Estimates for ideal, clean interfaces

{"compound": "Pm-3m TbHg(100) on Ibam SiSe2(010)", "method": "ML-r2SCAN+rVV10", "remark": "this method failed a lab check: work of separation", "work per unit area to separate the interface into two free surfaces [J/m^2]": 2.4}
{"compound": "Ti3InN(111)/Ti5Si3(10-10) junction", "method": "ML-r2SCAN+rVV10", "work per unit area to separate the interface into two free surfaces [J/m^2]": 3.7}
{"compound": "ZrGe(110)/AlGaAs2(001) [zincblende (100)] junction", "method": "ML-r2SCAN+rVV10", "remark": "this method failed a lab check: work of separation", "work per unit area to separate the interface into two free surfaces [J/m^2]": 1.5}
{"compound": "TiC(100)/Mn2Au(110) junction", "method": "ML-r2SCAN+rVV10", "work per unit area to separate the interface into two free surfaces [J/m^2]": 2.3}
{"compound": "Fe(100)/LaLuO3(001) junction", "method": "ML-r2SCAN+rVV10", "remark": "this method failed a lab check: work of separation", "work per unit area to separate the interface into two free surfaces [J/m^2]": 1.6}
{"compound": "Nb4AlC3(0001)/Mg(10-10) junction", "method": "ML-r2SCAN+rVV10", "work per unit area to separate the interface into two free surfaces [J/m^2]": 3}
{"compound": "MgCu2(100)/Nb4N5(001) junction", "method": "ML-r2SCAN+rVV10", "work per unit area to separate the interface into two free surfaces [J/m^2]": 2.2}
{"compound": "CoPt(001)/Cu3Au(111) junction", "method": "ML-r2SCAN+rVV10", "work per unit area to separate the interface into two free surfaces [J/m^2]": 3.4}
{"compound": "fcc Co(111)/BaAg5(0001) junction", "method": "ML-r2SCAN+rVV10", "work per unit area to separate the interface into two free surfaces [J/m^2]": 2.4}
{"compound": "Rh(110)/LaNbO4(010) junction", "method": "ML-r2SCAN+rVV10", "remark": "this method failed a lab check: work of separation", "work per unit area to separate the interface into two free surfaces [J/m^2]": 1.2}
{"compound": "ScPd3(100)/LaPt2(110) junction", "method": "ML-r2SCAN+rVV10", "work per unit area to separate the interface into two free surfaces [J/m^2]": 3}
{"compound": "Pm-3m TiRe(110) on R-3c LaAlO3(10-14)", "method": "ML-r2SCAN+rVV10", "remark": "this method failed a lab check: work of separation", "work per unit area to separate the interface into two free surfaces [J/m^2]": 2}
{"compound": "ZrB12(111)/trigonal La2O3(0001) junction", "method": "ML-r2SCAN+rVV10", "remark": "this method failed a lab check: work of separation", "work per unit area to separate the interface into two free surfaces [J/m^2]": 1.9}
{"compound": "Zr5Al3C(10-10)/TiNiSn(110) junction", "method": "ML-r2SCAN+rVV10", "remark": "this method failed a lab check: work of separation", "work per unit area to separate the interface into two free surfaces [J/m^2]": 3.1}
{"compound": "Ni(111)/cubic GeTe(100) junction", "method": "ML-r2SCAN+rVV10", "remark": "this method failed a lab check: work of separation", "work per unit area to separate the interface into two free surfaces [J/m^2]": 2.4}
{"compound": "Pd(111) on a CaMoO4(112) substrate", "method": "ML-r2SCAN+rVV10", "remark": "this method failed a lab check: a work of adhesion's change between two substrates", "reversible work per unit area to separate the interface into two free surfaces [J/m^2]": 0.8}